ML estimates for real and hypothetical materials (not calculations):

## MgCu₃As(201) slab (No. 129)
ML-r2SCAN results
adsorption energy of COOH by r2SCAN: -1.27 eV

## Sr₃Mg₉Zn₁₂Ni₈ (No. 63)
ML-PBEsol results
shear modulus: 33.1 GPa

## Rh(001)/rock salt-type BaO(001) interface
ML-r2SCAN+rVV10 with HSE06 band edges results
electron barrier: 1.45 eV

## MgGa₄ (No. 123)
ML-r2SCAN results
bulk modulus: 57 GPa

## Sc2MgIn3 (Cmmm)
ML-r2SCAN results
predicted band gap: 0.00 eV

## VRu₂Rh₈Ir (No. 139)
ML-r2SCAN results
energy of formation: -0.13 eV/atom

## KNaSe(100) slab (No. 129)
ML-r2SCAN+rVV10 results
surface energy: 0.46 J/m2

## Pb(111)/GeO₂(0001) (quartz type) interface
ML-r2SCAN+rVV10 with HSE06 band edges results
electron barrier: 0.19 eV

## LiEu3O4 (Pnma)
ML-r2SCAN, quasi-harmonic to first order results
mean linear thermal expansion at 300 K by r2SCAN: 14.0 10⁻⁶/K

## SnGePbI3Br3 (P1)
ML-HSE06 results
electronic permittivity: 5.87

## InSb₃O₆ (No. 36)
ML-r2SCANh results
energy of formation: -1.36 eV/atom

## cubic ZrO₂(111) on an AlInP₂(100) [zincblende (110)] substrate
ML-r2SCAN+rVV10 with HSE06 band edges results
valence offset (film less substrate): -2.87 eV